Estimates for ideal, clean interfaces

{"formula": "Bi2Se3 (0001) on top of Ag2BaSnSe4 (010)", "xc": "ML-predicted r2SCAN+rVV10", "work of separation [J/m²]": 0.23}
{"formula": "Pm-3n Nb3Ge(100) on Fm-3m KI(100)", "xc": "ML-predicted r2SCAN+rVV10", "remark": "this method failed a lab check: work of separation", "work of separation [J/m²]": 0.81}
{"formula": "Im-3m Ta(100) on I-42d AgGaTe2(103)", "xc": "ML-predicted r2SCAN+rVV10", "remark": "this method failed a lab check: work of separation", "work of separation [J/m²]": 2.71}
{"formula": "MgI2 (01-11) on top of SeO2 (100)", "xc": "ML-predicted r2SCAN+rVV10", "work of separation [J/m²]": 0.3}
{"formula": "NbAs (101) on top of Pa (101)", "xc": "ML-predicted r2SCAN+rVV10", "work of separation [J/m²]": 3.64}
{"formula": "Fm-3m NbN(100) on Cmc21 WP2(010)", "xc": "ML-predicted r2SCAN+rVV10", "work of separation [J/m²]": 1.83}
{"formula": "RuAl2 (111) on top of Mg2Ge (110)", "xc": "ML-predicted r2SCAN+rVV10", "work of separation [J/m²]": 1.65}
{"formula": "I4/mmm Gd2BiO2(101) on Pm-3m TbHg(100)", "xc": "ML-predicted r2SCAN+rVV10", "work of separation [J/m²]": 2.16}
{"formula": "Nb6C5 (021) on top of Os (10-10)", "xc": "ML-predicted r2SCAN+rVV10", "work of separation [J/m²]": 4.12}
{"formula": "Al (111) coating on VSi-terminated V3Si (001)", "xc": "ML-predicted r2SCAN+rVV10", "remark": "this method has passed no lab check, and failed one on pairs that react", "work of separation [J/m²]": 3.25}
{"formula": "Fd-3m La2Sn2O7(100) on Fm-3m Ar(100)", "xc": "ML-predicted r2SCAN+rVV10", "work of separation [J/m²]": 0.19}
{"formula": "Ba (110) coating on Al-terminated LiAlO2 (101)", "xc": "ML-predicted r2SCAN+rVV10", "remark": "this method failed a lab check: a work of adhesion's change between two substrates", "work of separation [J/m²]": 1.63}